Estimates from a network trained on simulations for real and hypothetical materials (not calculations)

## Ba2 O13 Ta6 (C2/m, #12), barium interstitial migration, ion charge: 2, path: the easiest
ML-r2SCAN+U on a learned potential's paths results
migration barrier: 2.85 eV